Machine-learning estimates, not calculations

Ti5Si3(0001) (P63/mcm) deposited on VTc(111) (Pm-3m) by ML-r2SCAN+rVV10 => work of separation 5.6 J/m²
Fm-3m ThSe(100) on Pnma SrZrO3(010) by ML-r2SCAN+rVV10 (remark: this method failed a lab check: work of separation) => work of separation 1.53 J/m²
CuBSe2(101) (I-42d) deposited on AuI(001) (P42/ncm) by ML-r2SCAN+rVV10 => work of separation 0.28 J/m²
YB4(100) (P4/mbm) deposited on V(100) (Im-3m) by ML-r2SCAN+rVV10 => work of separation 3.2 J/m²
Pa-3 PdAs2(100) on Fd-3m Fe3O4(100) by ML-r2SCAN+rVV10 => work of separation 1.61 J/m²
Pa(101) (I4/mmm) deposited on Hf(0001) (P63/mmc) by ML-r2SCAN+rVV10 => work of separation 3.59 J/m²
Be(10-10) (P63/mmc) deposited on MnPt(110) (P4/mmm) by ML-r2SCAN+rVV10 => work of separation 3.88 J/m²
Fd-3m LaMg2(110) on Ia-3 Mg3P2(110) by ML-r2SCAN+rVV10 (remark: this method failed a lab check: work of separation) => work of separation 1.59 J/m²
Im-3m Fe(110) on I-42m NiSi3P4(102) by ML-r2SCAN+rVV10 (remark: this method failed a lab check: work of separation) => work of separation 3.54 J/m²
LaOF(101) (P4/nmm) deposited on Ba2ZnBi2(110) (Ibam) by ML-r2SCAN+rVV10 => work of separation 0.36 J/m²
Ti2InN(10-10) (P63/mmc) deposited on PdCoO2(01-12) (R-3m) by ML-r2SCAN+rVV10 => work of separation 2.18 J/m²
Ti3O(10-10) (P-31c) deposited on Sr3P2O8(0001) (R-3m) by ML-r2SCAN+rVV10 (remark: this method failed a lab check: work of separation) => work of separation 1.07 J/m²